Output of a DFT surrogate for known or invented materials.

When rhombohedral Cs2O(0001) on a trigonal La2O3(0001) substrate is calculated with ML-r2SCAN+rVV10 (remark: this method failed a lab check), the work of separation is 0.2 J/m2. We ran ML-r2SCAN+rVV10 on R3m MoS2(0001) on C2/c Ba2ZnO3(010) (remark: this method failed a lab check) and found that its work of separation is 0.4 J/m2. We ran ML-r2SCAN+rVV10 on cubic FeRh(100) on a rhombohedral ScCl3(0001) substrate (remark: this method failed a lab check) and found that its work of separation is 0.6 J/m2. We ran ML-r2SCAN+rVV10 on β-TeO3(01-12) on a tetragonal Zr3GeO8(001) substrate (remark: this method failed a lab check) and found that its work of separation is 2.2 J/m2. We ran ML-r2SCAN+rVV10 on P-6m2 WN(0001) on P63/mmc WS2(0001) (remark: this method failed a lab check) and found that its work of separation is 1.6 J/m2. We ran ML-r2SCAN+rVV10 on hexagonal CuI(10-10) on a SnSe(010) (Cmcm) substrate (remark: this method failed a lab check) and found that its work of separation is 0.3 J/m2. We ran ML-r2SCAN+rVV10 on orthorhombic Pd3Te2(010) on a wurtzite-stannite Cu2HgSiS4(010) substrate (remark: this method failed a lab check) and found that its work of separation is 0.8 J/m2. We ran ML-r2SCAN+rVV10 on defect chalcopyrite ZnAl2Te4(100) on an orthorhombic Sr2Si(001) substrate (remark: this method failed a lab check) and found that its work of separation is 1.0 J/m2. We ran ML-r2SCAN+rVV10 on Cmce Ba5Sb4(100) on P63/mmc TlInS2(0001) (remark: this method failed a lab check) and found that its work of separation is 0.5 J/m2. We ran ML-r2SCAN+rVV10 on tetragonal NbAs(101) on a TiSi2(010) (Fddd) substrate (remark: this method failed a lab check) and found that its work of separation is 2.8 J/m2. We ran ML-r2SCAN+rVV10 on tetragonal TeO2(110) on a trigonal La2O3(0001) substrate, fit 2 (remark: this method failed a lab check) and found that its work of separation is 0.8 J/m2. We ran ML-r2SCAN+rVV10 on tetragonal Hf3Ge(100) on a columbite-type CaNb2O6(010) substrate (remark: this method failed a lab check) and found that its work of separation is 2.8 J/m2. We ran ML-r2SCAN+rVV10 on P4/nmm LiOH(001) on P-3m1 CaMg2Sb2(0001) (remark: this method failed a lab check) and found that its work of separation is 0.5 J/m2. When face-centered cubic Pt(100) on a chalcopyrite-type CuPN2(101) substrate is calculated with ML-r2SCAN+rVV10 (remark: this method failed a lab check), the work of separation is 2.8 J/m2. When GdFeO3-type SrRuO3(100) on a tetragonal TaMoN(001) substrate, fit 2 is calculated with ML-r2SCAN+rVV10 (remark: this method failed a lab check), the work of separation is 2.7 J/m2. We ran ML-r2SCAN+rVV10 on P6/mmm TaB2(0001) on P4/mmm MnPt(110) (remark: this method failed a lab check) and found that its work of separation is 4.7 J/m2. When P63/mmc Ti2GaC(0001) on P63mc ZnO(11-20) is calculated with ML-r2SCAN+rVV10 (remark: this method failed a lab check), the work of separation is 3.9 J/m2. When cubic In2O3(100) on an α-CaF2(110) substrate is calculated with ML-r2SCAN+rVV10 (remark: this method failed a lab check), the work of separation is 1.2 J/m2. We ran ML-r2SCAN+rVV10 on cubic La2Hf2O7(110) on a rhombohedral LaAlO3(10-14) substrate, fit 3 (remark: this method failed a lab check) and found that its work of separation is 1.1 J/m2. We ran ML-r2SCAN+rVV10 on AlB2-type ThNi2(10-11) on a face-centered cubic Rh(111) substrate (remark: this method failed a lab check) and found that its work of separation is 4.3 J/m2. When rhombohedral AlF3(01-12) on a monoclinic Ta2O5(100) substrate is calculated with ML-r2SCAN+rVV10 (remark: this method failed a lab check), the work of separation is 1.2 J/m2. When cubic PbF2(110) on a tetragonal NbAs(103) substrate is calculated with ML-r2SCAN+rVV10 (remark: this method failed a lab check), the work of separation is 0.8 J/m2. We ran ML-r2SCAN+rVV10 on P41212 MgAs4(100) on Pm-3m BaSnO3(110) (remark: this method failed a lab check) and found that its work of separation is 1.0 J/m2. When Fddd RuAl2(001) on I-4 ZnGa2Te4(100) is calculated with ML-r2SCAN+rVV10 (remark: this method failed a lab check), the work of separation is 1.1 J/m2.